Surrogate-model predictions

Compound & Symmetry & Case & Functional & Remark & Result \\
\hline
GaP & - & substitutional Ti impurity at the Ga site next to a substitutional F impurity at the P site & ML-HSE06 & - & binding energy E_b for F(P)[0] + Ti(Ga)[−] ⇌ (F(P)-Ti(Ga))[−] (positive if bound) 1.06 eV \\
Cu2O & No. 224 & substitutional Ta impurity at the Cu site next to a substitutional Sr impurity at the Cu site & estimated HSE06 & - & binding energy E_b for Sr(Cu)[+] + Ta(Cu)[0] ⇌ (Sr(Cu)-Ta(Cu))[+] (positive if bound) 0.54 eV \\
ordered Hf0.5Zr0.5O2 & No. 7 & substitutional Zn impurity at the Zr site next to a substitutional Sb impurity at the Hf site, ordered alloy structure & ML-predicted HSE06 & - & binding energy E_b for neutral defects (positive if bound) 3.62 eV \\
monoclinic ZrO2 & P21/c & Ga on Zr's site next to Li on Zr's site & estimated HSE06 & shallow levels aren't counted & ε(0/+) − E_v 0.63 eV \\
2H-WS2 & - & interstitial H next to a substitutional As impurity at the W site & surrogate HSE06 & - & binding energy E_b for neutral defects (positive if bound) 2.04 eV \\
GaSb & - & substitutional Se impurity at the Sb site next to a substitutional C impurity at the Sb site & surrogate HSE06 & - & binding energy E_b for neutral defects (positive if bound) 0.89 eV \\
h-BN & - & interstitial Be next to a substitutional Zn impurity at the B site & ML-predicted HSE06 & shallow levels aren't counted & ε(−/+) − E_v 4.57 eV \\
cubic In2O3 & - & interstitial C next to a substitutional Al impurity at the In site & surrogate HSE06 & shallow levels aren't counted & ε(0/+) − E_v 2.53 eV \\
ferroelectric orthorhombic HfO2 & - & substitutional Re impurity at the Hf site next to a substitutional Na impurity at the Hf site & ML-estimated HSE06 & - & binding energy E_b for Na(Hf)[3−] + Re(Hf)[2−] ⇌ (Na(Hf)-Re(Hf))[5−] (positive if bound) -0.74 eV \\
GaN & - & interstitial N next to a substitutional Y impurity at the Ga site & surrogate HSE06 & - & binding energy E_b for Y(Ga)[0] + N(i)[0] ⇌ (Y(Ga)-N(i))[0] (positive if bound) 0.32 eV \\
hexagonal GeO2 & - & interstitial C next to a substitutional Se impurity at the O site & estimated HSE06 & shallow levels aren't counted & ε(0/+) − E_v 3.19 eV \\
ceria (CeO2) & - & Ce vacancy next to a substitutional Mo impurity at the Ce site & ML-estimated HSE06 & shallow levels aren't counted & ε(2−/0) − E_v 1.27 eV \\
CuAu-type In0.5Ga0.5As & - & substitutional Y impurity at the In site next to a substitutional Si impurity at the Ga site, ordered alloy structure & ML-predicted HSE06 & - & binding energy E_b for neutral defects (positive if bound) 0.01 eV \\
Si & - & interstitial Si next to interstitial Cu & surrogate HSE06 & shallow levels aren't counted & ε(+/2+) − E_v 0.12 eV \\
AlN & - & interstitial Li next to a substitutional Fe impurity at the Al site & ML-HSE06 & shallow levels aren't counted & ε(0/+) − E_v 2.45 eV \\
bixbyite Sc2O3 & - & substitutional Se impurity at the O site next to a substitutional Ba impurity at the Sc site & ML-estimated HSE06 & - & binding energy E_b for neutral defects (positive if bound) 1.21 eV \\
α-SnO & No. 129 & substitutional W impurity at the Sn site next to a substitutional Sr impurity at the Sn site & ML-HSE06 & shallow levels aren't counted & ε(0/+) − E_v 0.49 eV \\
Si2N2O & Cmc21 & C on O's site next to Ta on Si's site & surrogate HSE06 & shallow levels aren't counted & ε(+/2+) − E_v 0.2 eV \\
4H-SiC & - & interstitial N next to a substitutional Pt impurity at the Si site & surrogate HSE06 & shallow levels aren't counted & ε(2−/−) − E_v 2.52 eV \\
C & Fd-3m & F on C's site next to Pt on C's site & ML-estimated HSE06 & shallow levels aren't counted & acceptor ionization energy (−/0) 2.87 eV \\
tetragonal SrTiO3 & No. 140 & substitutional Mn impurity at the Sr site next to a substitutional Ag impurity at the Sr site & surrogate HSE06 & - & binding energy E_b for Ag(Sr)[0] + Mn(Sr)[2+] ⇌ (Ag(Sr)-Mn(Sr))[2+] (positive if bound) 0.14 eV \\
rutile SnO2 & - & interstitial Ta (Ta(i)) diffusion, doubly positive & surrogate r2SCAN & - & migration barrier 1.2 eV \\
2H-WSe2 & P63/mmc & C on Se's site next to interstitial Cu & ML-predicted HSE06 & - & binding energy E_b for C(Se)[−] + Cu(i)[+] ⇌ (C(Se)-Cu(i))[0] (positive if bound) 0.98 eV \\
CdTe & - & vacancy-assisted diffusion of substitutional O on Te sites, doubly negative & ML-estimated HSE06 & - & migration barrier 1.83 eV \\
InGaZnO4 & No. 10 & interstitial Ga next to a substitutional Ta impurity at the In site, ordered alloy structure & ML-predicted HSE06 & shallow levels aren't counted & ε(2+/3+) − E_v 2.67 eV \\
rhombohedral LaAlO3 & No. 167 & substitutional Si impurity at the Al site next to a substitutional P impurity at the Al site & surrogate HSE06 & - & binding energy E_b for P(Al)[0] + Si(Al)[+] ⇌ (P(Al)-Si(Al))[+] (positive if bound) 0.14 eV \\
zinc-blende BAs & - & interstitial Nb (Nb(i)) diffusion, singly positive & surrogate r2SCAN & - & migration barrier 2.66 eV \\
ZnS & F-43m & As migration by the vacancy mechanism, zinc-blende, on S's site, paired with a vacancy of S, charge -1 & estimated HSE06 & - & migration barrier 2.74 eV \\
beta-Si3N4 & No. 176 & Si vacancy next to a substitutional Zn impurity at the Si site & ML-estimated HSE06 & shallow levels aren't counted & ε(2−/−) − E_v 1.82 eV \\
α-Al2O3 & No. 167 & substitutional Ti impurity at the Al site next to a substitutional Mn impurity at the Al site & ML-predicted HSE06 & - & binding energy E_b for Mn(Al)[−] + Ti(Al)[+] ⇌ (Mn(Al)-Ti(Al))[0] (positive if bound) 0.86 eV \\
zircon-type HfSiO4 & - & O vacancy next to a substitutional Sr impurity at the Hf site & ML-predicted HSE06 & - & binding energy E_b for Sr(Hf)[0] + V(O)[2+] ⇌ (Sr(Hf)-V(O))[2+] (positive if bound) 1.16 eV \\
zinc-blende Si0.5Ge0.5 & - & interstitial Mn next to a substitutional Ca impurity at the Ge site, ordered alloy structure & surrogate HSE06 & shallow levels aren't counted & ε(0/+) − E_v 0.27 eV \\